Estimates for ideal, clean interfaces

Pm-3m RbCaF3(110) on F-43m InSb(110) by ML-estimated r²SCAN+rVV10 => work of separation 0.69 J/m²
cubic ThN(111) with a cubic RhSi(111) overlayer by ML-estimated r²SCAN+rVV10 => work of separation 4.47 J/m²
Ce(111) on ZrO2(110) (polar orthorhombic hafnia structure) by ML-estimated r²SCAN+rVV10 (remark: this method failed a lab check: a work of adhesion's change between two substrates) => work of separation 2.05 J/m²
tetragonal Nb3Si(100) with an orthorhombic ScSi(111) overlayer by ML-estimated r²SCAN+rVV10 => work of separation 2.96 J/m²